Predictions of a model fitted to DFT.

We ran ML-r2SCAN+rVV10 with HSE06 band edges on Im-3m Fe(111) on Pnma MoO3(100) (remark: this method failed a lab check) and found that its Schottky barrier height for electrons is 0.27 eV.
When cubic LaSb(100)/TiO$_2$(112) [I4$_1$/amd] is calculated with ML-r2SCAN+rVV10 with HSE06 band edges (remark: this method failed a lab check), the Schottky barrier height for electrons is 0.18 eV.
When Pm-3n V3Sn(110) on P42/mnm GeO2(101) is calculated with ML-r2SCAN+rVV10 with HSE06 band edges (remark: this method failed a lab check), the Schottky barrier height for electrons is 0.31 eV.
We ran ML-r2SCAN+rVV10 with HSE06 band edges on CrSi2-type NbGe$_2$(0001)/orthorhombic InS(010) (remark: this method failed a lab check) and found that its Schottky barrier height for electrons is 0.82 eV.
We ran ML-r2SCAN+rVV10 with HSE06 band edges on P-Ti$_3$AlC(100)/tetragonal NiSi$_3$P$_4$(100) (remark: this method failed a lab check) and found that its Schottky barrier height for electrons is 0.49 eV.
We ran ML-r2SCAN+rVV10 with HSE06 band edges on monoclinic Cu$_6$Sn$_5$(110)/orthorhombic Y$_3$GaO$_6$(110) (remark: this method failed a lab check) and found that its Schottky barrier height for electrons is 2.02 eV.
When body-centered cubic Li(110)/cubic BaO(100) is calculated with ML-r2SCAN+rVV10 with HSE06 band edges (remark: this method failed a lab check), the Schottky barrier height for electrons is 0.08 eV.
When hexagonal LaCu$_2$(10$\bar{1}$0)/rutile-type CoF$_2$(101) is calculated with ML-r2SCAN+rVV10 with HSE06 band edges (remark: this method failed a lab check), the Schottky barrier height for electrons is 2.19 eV.
We ran ML-r2SCAN+rVV10 with HSE06 band edges on cubic TiRu(111)/monoclinic Cu$_2$GeSe$_3$(010) (remark: this method failed a lab check) and found that its Schottky barrier height for electrons is -0.08 eV.
We ran ML-r2SCAN+rVV10 with HSE06 band edges on MgCu2-type NdPt$_2$(110)/cubic CoO(100) (remark: this method failed a lab check; 4f levels left out) and found that its Schottky barrier height for electrons is 2.02 eV.
When hexagonal SrPd$_5$(0001)/rhombohedral Ca$_3$V$_2$O$_8$(0001) is calculated with ML-r2SCAN+rVV10 with HSE06 band edges (remark: this method failed a lab check), the Schottky barrier height for electrons is 1.42 eV.
When monoclinic MoO$_2$(100)/orthorhombic GdAlO$_3$(001) is calculated with ML-r2SCAN+rVV10 with HSE06 band edges (remark: this method failed a lab check; 4f levels left out), the Schottky barrier height for electrons is 3.40 eV.
We ran ML-r2SCAN+rVV10 with HSE06 band edges on rhombohedral LiPb(11$\bar{2}$0)/columbite-type CaNb$_2$O$_6$(100) (remark: this method failed a lab check) and found that its Schottky barrier height for electrons is 1.01 eV.
When Pnma HfSi(110) on C2/c Ta2O5(110) is calculated with ML-r2SCAN+rVV10 with HSE06 band edges (remark: this method failed a lab check), the Schottky barrier height for electrons is 0.73 eV.
We ran ML-r2SCAN+rVV10 with HSE06 band edges on P42/mnm TaO2(100) on Fm-3m CeO2(111) (remark: this method failed a lab check) and found that its Schottky barrier height for electrons is 0.69 eV.
When face-centered cubic Al(110)/cubic KZnF$_3$(110), fit 2 is calculated with ML-r2SCAN+rVV10 with HSE06 band edges (remark: this method failed a lab check), the Schottky barrier height for electrons is 1.67 eV.